# Predictions of a model fitted to DFT

We ran ML-r2SCAN+U and HSE06 on ZnMgSiO4 in Cmcm and found that its ion-clamped dielectric constant is 3.02.
When SrLa2MnO6 in Pmmn is calculated with ML-r2SCAN meta-GGA, the high-frequency dielectric constant ε_∞ (r2SCAN) is 5.30.